Estimated by a model fitted to DFT

| crystal | space group | system | method | remark | result |
|---|---|---|---|---|---|
| monoclinic hafnia | - | v_{O}-K_{i} | ML-predicted HSE06 | - | pair binding energy ((v_{O}-K_{i})^3+ formed from v_{O}^2+ + K_{i}^+, positive if bound) 0 eV |
| tetragonal zirconium dioxide | P4_2/nmc | diffusion of the I_{O}-v_{O} complex, q=+3 | estimated r²SCAN | - | migration barrier 2.73 eV |
| InGaZnO4 | P2/m | Fe on Zn's site next to Hf on In's site, an ordered alloy | estimated HSE06 | - | pair binding energy (neutral pair from neutral constituents, positive if bound) 0.15 eV |
| wurtzite GaN | P63mc | Mn on Ga's site next to Zn on Ga's site | ML-HSE06 | shallow levels aren't counted | ε(-/0) − E_v 1.33 eV |
| corundum aluminum oxide | R-3c | C_{i} migration, q=0 | ML-HSE06 | - | migration barrier 2.48 eV |
| 3C-silicon carbide | F-43m | P_{i} migration, q=0 | ML-predicted HSE06 | - | migration barrier 1.57 eV |
| beta-gallium(III) oxide | - | Ag_{Ga}-Ga_{i} | ML-estimated HSE06 | shallow levels aren't counted | ε(2+/3+) − E_v 0.27 eV |
| diamond cubic Si | Fd-3m | interstitial H next to interstitial Ni | surrogate HSE06 | - | pair binding energy (neutral pair from neutral constituents, positive if bound) 0.45 eV |
| HfZrO4 | Pc | B on Hf's site next to Ti on Hf's site, an ordered alloy | ML-HSE06 | shallow levels aren't counted | ε(3-/2-) − E_v 5.07 eV |
| zinc-blende boron nitride | - | Mo_{B}-v_{B} | ML-HSE06 | shallow levels aren't counted | ε(-/0) − E_v 3.06 eV |
| zinc-blende ZnS | F-43m | Sc_{Zn}-F_{i} | ML-estimated HSE06 | - | pair binding energy ((Sc_{Zn}-F_{i})^+ formed from Sc_{Zn}^+ + F_{i}^0, positive if bound) 0.42 eV |